Surrogate-model predictions

[ML-HSE06] polar orthorhombic HfO2 (Pca21, #29), phosphorus-nitrogen pair (P_Hf–N_i): binding energy E_b for P_Hf^{3-} + N_i^{1-} -> (P_Hf–N_i)^{4-} (positive if bound) = 0.54 eV
[estimated HSE06] wurtzite GaN (P63mc), B on Ga's site next to Re on Ga's site: binding energy E_b for B_Ga^{0} + Re_Ga^{3+} -> (B_Ga–Re_Ga)^{3+} (positive if bound) = 0.26 eV